Rough figures, taken from calculations and perturbed at random

ordered Hf0.5Zr0.5O2 (Pc, no. 7), pair made of a Ga dopant on a Hf site and a La dopant on a Zr site, alloy with ordered site occupancy by approximate HSE06 hybrid DFT (remark: the host may rearrange around Ga_Hf–La_Zr(0)) -> binding energy (positive if they attract) (Ga_Hf(0) + La_Zr(0) → Ga_Hf–La_Zr(0)) 1.82 eV
hexagonal La2O3, pair made of a Ge dopant on a La site and an O-site vacancy by approximate HSE06 hybrid DFT -> binding energy (positive if they attract) (Ge_La(+1) + v_O(+2) → Ge_La–v_O(+3)) 0.62 eV
bixbyite In2O3 (Ia-3, no. 206), pair made of a Hf dopant on an In site and a Zr dopant on an In site by approximate HSE06 hybrid DFT -> binding energy (positive if they attract) (Fermi level at mid-gap) -0.41 eV
wurtzite GaN, pair made of a Be dopant on a Ga site and a P dopant on a N site by approximate HSE06 hybrid DFT (remark: Be_Ga–P_N(+5) can rearrange into a lower defect; Be_Ga–P_N(+5) has rearranged away from the named sites; Be_Ga–P_N(+5) may not be converged; Be_Ga–P_N can rearrange into a lower defect) -> binding energy (positive if they attract) (Be_Ga(0) + P_N(+1) + 4 h⁺ → Be_Ga–P_N(+5)) 3.46 eV
m-ZrO2, pair made of a Sc dopant on a Zr site and a Si dopant on a Zr site by approximate HSE06 hybrid DFT -> binding energy (positive if they attract) (Sc_Zr(-1) + Si_Zr(+1) → Sc_Zr–Si_Zr(0)) 0.28 eV
3C-SiC (F-43m), B on C's site next to a vacancy of Si by approximate HSE06 hybrid DFT (remark: B_C–v_Si(-1) can rearrange into a lower defect; v_Si can rearrange into a lower defect) -> binding energy (positive if they attract) (B_C(-1) + v_Si(0) → B_C–v_Si(-1)) 1.31 eV
polar orthorhombic HfO2 (Pca21, no. 29), pair made of a La dopant on a Hf site and an O-site vacancy by approximate HSE06 hybrid DFT -> binding energy (positive if they attract) (La_Hf(-1) + v_O(+2) → La_Hf–v_O(+1)) 1.16 eV
beta-Si3N4 (P63/m, no. 176), pair made of an Al dopant on a Si site and a C dopant on a N site by approximate HSE06 hybrid DFT -> binding energy (positive if they attract) (between neutral defects) 1.45 eV
zinc-blende AlAs, pair made of an O dopant on an As site and an O dopant on an As site by approximate HSE06 hybrid DFT (remark: the host may rearrange around O_As–O_As(0)) -> binding energy (positive if they attract) (Fermi level at mid-gap) 0.89 eV
diamond cubic Si, pair made of Bi on a lattice site and Bi on a lattice site by approximate HSE06 hybrid DFT -> binding energy (positive if they attract) (Fermi level at the conduction band's bottom) -0.06 eV
ZB InP, pair made of a Cd dopant on an In site and a P-site vacancy by approximate HSE06 hybrid DFT -> binding energy (positive if they attract) (between neutral defects) 2.06 eV
wurtzite AlN (P63mc, no. 186), pair made of a B dopant on an Al site and a Li dopant on an Al site by approximate HSE06 hybrid DFT -> binding energy (positive if they attract) (Fermi level at the conduction band's bottom) 0.31 eV
alpha-quartz SiO2 (P3221, no. 154), pair made of a C dopant on an O site and a C dopant on a Si site by approximate HSE06 hybrid DFT -> binding energy (positive if they attract) (between neutral defects) 2.86 eV
corundum (Al2O3), pair made of a Ga dopant on an Al site and an Al-site vacancy by approximate HSE06 hybrid DFT (remark: Ga_Al–v_Al(+3) can rearrange into a lower defect; Ga_Al–v_Al can rearrange into a lower defect; v_Al(+3) can rearrange into a lower defect; the host may rearrange around v_Al(+3); v_Al can rearrange into a lower defect) -> binding energy (positive if they attract) (Fermi level at the valence band's top) -0.21 eV
2H-MoS2 (P63/mmc), N on S's site next to a vacancy of S by approximate HSE06 hybrid DFT -> binding energy (positive if they attract) (N_S(0) + v_S(0) + h⁺ → N_S–v_S(+1)) 1.22 eV
monoclinic Ga2O3, pair made of a Mg dopant on a Ga site and an O-site vacancy by approximate HSE06 hybrid DFT -> binding energy (positive if they attract) (Mg_Ga(-1) + v_O(+2) → Mg_Ga–v_O(+1)) 0.63 eV
α-SnO (P4/nmm, no. 129), pair made of an In dopant on a Sn site and an In dopant on a Sn site by approximate HSE06 hybrid DFT -> binding energy (positive if they attract) (In_Sn(-1) + In_Sn(-1) + 2 h⁺ → In_Sn–In_Sn(0)) 0.33 eV
ZrSiO4 (I41/amd), F on O's site next to N on O's site by approximate HSE06 hybrid DFT -> binding energy (positive if they attract) (between neutral defects) 4.12 eV
zinc-blende GaAs (F-43m), Ga on As's site next to Sn on Ga's site by approximate HSE06 hybrid DFT (remark: Ga_As–Sn_Ga(-1) can rearrange into a lower defect) -> binding energy (positive if they attract) (Fermi level at mid-gap) 1.31 eV
diamond-cubic Ge, pair made of C on a lattice site and Ga on a lattice site by approximate HSE06 hybrid DFT -> binding energy (positive if they attract) (Fermi level at mid-gap) 0.21 eV
hexagonal BN, pair made of a B-on-N antisite defect and a Mg dopant on a B site by approximate HSE06 hybrid DFT (remark: B_N–Mg_B(+3) may not be converged; B_N(+1) may not be converged) -> binding energy (positive if they attract) (B_N(+1) + Mg_B(+1) + h⁺ → B_N–Mg_B(+3)) 7.93 eV
wurtzite ZnO (P63mc), Ag on Zn's site next to interstitial Zn by approximate HSE06 hybrid DFT -> binding energy (positive if they attract) (Ag_Zn(-1) + Zn_i(+2) → Ag_Zn–Zn_i(+1)) 1.99 eV
anatase (TiO2), pair made of a Nb dopant on a Ti site and an Y dopant on a Ti site by approximate HSE06 hybrid DFT (remark: the host may rearrange around Nb_Ti–Y_Ti(+2); the host may rearrange around Y_Ti(+1)) -> binding energy (positive if they attract) (Nb_Ti(+1) + Y_Ti(+1) → Nb_Ti–Y_Ti(+2)) -0.19 eV
diamond (C), pair made of Si on a lattice site and the H interstitial by approximate HSE06 hybrid DFT (remark: Si_C–H_i(0) is lower with its parts further apart) -> binding energy (positive if they attract) (Si_C(0) + H_i(0) → Si_C–H_i(0)) -0.23 eV
HfSiO4 (I41/amd, no. 141), pair made of a F dopant on an O site and a La dopant on a Hf site by approximate HSE06 hybrid DFT -> binding energy (positive if they attract) (F_O(+1) + La_Hf(-1) → F_O–La_Hf(0)) 0.79 eV
copper oxide (Cu2O) (Pn-3m, no. 224), pair made of a Na dopant on a Cu site and a Zn dopant on a Cu site by approximate HSE06 hybrid DFT -> binding energy (positive if they attract) (Na_Cu(0) + Zn_Cu(-1) → Na_Cu–Zn_Cu(-1)) -0.08 eV
zinc-blende Si0.5Ge0.5, pair made of an As dopant on a Si site and a P dopant on a Ge site, alloy with ordered site occupancy by approximate HSE06 hybrid DFT (remark: As_Si–P_Ge can rearrange into a lower defect) -> binding energy (positive if they attract) (As_Si(+1) + P_Ge(+1) + 2 e⁻ → As_Si–P_Ge(0)) 0.07 eV